Estimated by a model fitted to DFT

3C-SiC (F4̄3m), tungsten hopping between interstitial positions, 2+ charge state | surrogate HSE06 hybrid DFT | migration barrier 2.1 eV